Properties predicted by machine learning for materials that may not exist (not simulated directly).

## Ba0.5Ca0.5Hf0.25Ti0.75O3/SrHfO3 interface on BiAlO3(001)
an ML model of a dielectric-dependent hybrid + spin-orbit coupling results
remark: this method failed a lab check
barrier height for electrons going from Ba0.5Ca0.5Hf0.25Ti0.75O3 to SrHfO3: 2.23 eV

## La0.5Y0.5Sc0.75Lu0.25O3/KTaO3 interface on CaSnO3(001)
an ML model of a dielectric-dependent hybrid + spin-orbit coupling results
remark: this method failed a lab check
barrier height for electrons going from La0.5Y0.5Sc0.75Lu0.25O3 to KTaO3: -2.82 eV

## KTa0.75Sb0.25O3/Sr0.5Pb0.5HfO3 on BiYO3(001)
an ML model of a dielectric-dependent hybrid + spin-orbit coupling results
remark: this method failed a lab check
barrier height for electrons going from KTa0.75Sb0.25O3 to Sr0.5Pb0.5HfO3: 1.44 eV

## β-In0.5Ga1.5O3/β-Al0.5In0.5GaO3 on β-Ga2O3(−201)
an ML model of a dielectric-dependent hybrid + spin-orbit coupling results
remark: this method failed a lab check
barrier height for electrons going from β-In0.5Ga1.5O3 to β-Al0.5In0.5GaO3: 0.26 eV

## β-Al1.25Ga0.75O3/β-Al0.5Ga1.5O3 interface on β-Al0.75In0.25GaO3(010)
an ML model of a dielectric-dependent hybrid + spin-orbit coupling results
remark: this method failed a lab check
barrier height for electrons going from β-Al1.25Ga0.75O3 to β-Al0.5Ga1.5O3: -0.82 eV

## LaInO3/BaTiO3 interface on PbTiO3(001)
an ML model of a dielectric-dependent hybrid + spin-orbit coupling results
remark: this method failed a lab check
barrier height for electrons going from LaInO3 to BaTiO3: -1.74 eV

## LaGaO3/SrHf0.75Sn0.25O3 interface on KTa0.5Nb0.5O3(001)
an ML model of a dielectric-dependent hybrid + spin-orbit coupling results
remark: this method failed a lab check
barrier height for electrons going from LaGaO3 to SrHf0.75Sn0.25O3: 0.73 eV

## Sr0.5Ca0.5Zr0.5Ti0.5O3/BaSn0.25Ti0.75O3 interface on CaTiO3(001)
an ML model of a dielectric-dependent hybrid + spin-orbit coupling results
remark: this method failed a lab check
barrier height for electrons going from Sr0.5Ca0.5Zr0.5Ti0.5O3 to BaSn0.25Ti0.75O3: -0.91 eV